| Crystal | Symmetry | System | Method | Remark | Result |
|---|---|---|---|---|---|
| Zn₄BeS₅ | I4̄m2 | point defect Cl_S, at the defect's most favorable μ limit | ML-r2SCAN with HSE06 band edges | further charges may be stable | formation energy at the VBM for charge state 0 2.20 eV |
| Rh2La3Si2 | R3m | - | ML-r²SCAN | - | volume 23.4 Å³ per atom |
| Na₃PaO₄ | I4̄3m | - | ML-r²SCAN | - | maximum shear piezoelectric coefficient d 3.9 pC/N |
| Zn₃CdSe₄ | P4̄m2 | - | ML-r2SCAN+rVV10 | - | m_e* along c 0.131 m0 |
| CsPmTaAuBr₁₁ | C2/m | - | ML-r2SCAN+rVV10 | - | m_e* (DOS) 5.7 m0 |
| Mn8Cr2InGa4Au3 | I4/mmm | - | ML-r²SCAN | - | lowest plasmon frequency 14.1 eV |
| Ba₄Al₂Te₂Se₅ | P4/mbm | - | ML-HSE | - | electronic contribution to the polarizability 57.1 Å³ per formula unit |
| Lu₂Mg₃Ga₇Ni₃ | P3 | - | ML-r²SCAN | - | minimum plasma frequency 3.05 eV |